# Properties predicted by machine learning for possibly hypothetical materials

amorphous As74Ta26 oxynitride with 35% N by ML-r2SCAN (remark: a learned potential made the glass) => estimated band gap (tail states included) 2.25 eV
Bi2O3 [P21/c, No. 14], N_O center by ML-r2SCAN with HSE06 band edges (remark: further charges may be stable) => transition level ε(0/−1) measured from the VBM 0.92 eV
amorphous Cu75N13H12 (ρ = 2.235 g/cm³) by ML-r2SCAN (remark: a learned potential made the glass) => zero-frequency dielectric constant 16.3
MgZnSe2 [Pmn21, No. 31], V_Se center by ML-DD-RSH-CAM (remark: further charges may be stable) => transition level ε(0/−1) measured from the VBM 3.42 eV
amorphous As18Ga5Se77 by ML-r2SCAN+D3 (remark: a learned potential made the glass) => estimated bandgap without tail states 1.50 eV
BiSe2 [C2], Cl on Se's site, in the growth that favours it most by ML-r2SCAN+rVV10 with HSE06 band edges (remark: further charges may be stable) => defect formation energy E^f for a mid-gap Fermi level 0.40 eV
amorphous SiO2/HfO2 with an oxide layer of 50% Nd and 50% U by ML-r2SCAN (remark: a learned potential made the glass; this method failed a lab check; the HfO2 is largely crystalline) => threshold voltage shift -0.281 V
RbNa2Au3F18 [R-3, No. 148] by ML-r2SCAN (remark: without LO-TO splitting) => top zone-centre optical mode 649 cm⁻¹